Estimates, from a fitted model

Columns: ML-estimated Debye temperature [K]; ML-estimated thermal conductivity λ [W/mK]; ML-estimated formation enthalpy [eV/atom]; ML-estimated elastic modulus [gigapascals]
Na2ZrIn2Fe2, 241 7.7 -0.13 63
I4/mmm Ca0.18Pr1.82CoO4, 398 2.23 -3.0 165
Mn3O2P2Sr2, 309 2.89 -1.7 119
CeO2Pt2, 263 3.74 -2.0 150
Fmmm Al5Rh4, 463 48.7 -1.0 237
Cr2Mn3O2Sr2, 330 3.78 -1.2 122
CoSb4Sc, 290 4.52 -0.43 122
Ba2Fe3Sb2O2, 255 2.35 -1.3 93
EuIr2, 216 11.0 -0.58 175
BaPd2Ce2, 141 3.81 -0.64 37.7
Re0.32Si3Mo4.68, 530 13.4 -0.38 325
I4/mmm Ga2Ni5Pr, 329 15.9 -0.46 144
Co0.95Mn0.05Sb3Te0.004, 298 7.2 -0.16 143
BCu2Pt3, 260 51 -0.19 166
GdNi2.56Fe0.44, 290 16.9 -0.31 129
sodium auride (NaAu), 177 61 -0.28 38.4
Ba4Ca2Sm2Te2O15, 425 1.62 -2.9 167
As2CoMn2O2Sr2, 262 2.44 -1.5 108
NiOSSb, 264 6.7 -0.78 78
AgCaGa, 249 32.0 -0.40 65
HgNdO4Sr, 290 1.49 -2.5 100
CsNa5Ni2O7, 321 1.98 -1.4 54
SmPdSi, 267 7.6 -1.0 117
FePdSe, 215 3.40 -0.33 72
Zn0.84Ni0.18Pt0.588Pd0.392, 288 66 -0.46 168
Al3C3W4Yb2, 343 20.4 -0.35 240
Co2HgS4Sn, 241 2.24 -0.46 74
Ca5Co2, 231 1.73 -0.01 29.6
P4/mnc Gd2Mn3Si5, 448 3.46 -0.61 194
LaNiGe3, 305 24.3 -0.66 131
GaHfPd2, 188 8.2 -0.80 77
Eu3Rh, 131 2.51 -0.37 29.4